| formula | symmetry | theory | reflectance (450 nm) [%] |
|---|---|---|---|
| LaNi4Ge6 | I-42m | ML-r²SCAN | 54.3 |